{"formula": "amorphous Si61Ge39", "xc": "ML-r2SCAN with HSE06's shift", "remark": "a learned potential made the glass; this method failed a lab check", "estimated Tauc gap energy ET [eV]": 1.04}
{"formula": "MnTa2", "sg": "Pnnm", "xc": "ML-r²SCAN", "mean linear CTE at 300 K [ppm/°C]": 6.5}